orthorhombic Tm8Ge9C3N24 [Fmmm, No. 69] by ML-HSE06 (remark: 4f levels left out) -> estimated band gap 3.1 eV
MgCdZn2Be4Te8 [P-4] by ML-DD-RSH-CAM with spin-orbit coupling -> estimated band gap 2.8 eV
cubic Ag9Zn2Si2 [I-43m, No. 217] by ML-HSE06 -> estimated band gap 0.0 eV
orthorhombic Sr3P3O10Br [P212121, No. 19] by ML-HSE06 -> estimated band gap 6.8 eV
monoclinic NaCo(SO4)2 [C2/m, No. 12] by ML-HSE06 -> estimated band gap 2.3 eV
Cs2Ti2In2AsS5O5 [C2] by ML-HSE06 -> estimated band gap 2.4 eV
monoclinic KPHO3 [C2/m, No. 12] by ML-HSE06 -> estimated band gap 7.2 eV
AlSi2VO8 [Cmmm] by ML-HSE06 -> estimated band gap 2.1 eV
tetragonal LaAuAsO [P4/nmm, No. 129] by ML-HSE06 -> estimated band gap 0.0 eV
orthorhombic CsLaHgTe3 [Cmcm, No. 63] by ML-HSE06 -> estimated band gap 1.8 eV
trigonal Mg6Pt5HfBr36 [P321, No. 150] by ML-HSEsol -> estimated band gap 2.6 eV
tetragonal ordered AgIn0.5Ga0.5Se2 [I-4, No. 82] by ML-HSE06 with spin-orbit coupling -> estimated band gap 1.1 eV